| Formula | Space group | System | Method | H adsorption energy (HSE06) [eV] |
|---|---|---|---|---|
| Zr₂TaSn₂C₂ | #164 | (0001)-oriented surface | an ML model of the study of adsorption in HSE06 (starting from r²SCAN's structures) | -0.01 |